A fitted model's guesses for materials that may not exist (not calculations).

| crystal | space group | functional | result |
|---|---|---|---|
| SrAs2O6 | Pm | ML-r2SCAN | Young's modulus 136 GPa |
| MgNiRuPt | F-43m | ML-r2SCAN | lowest plasmon energy 16.1 eV |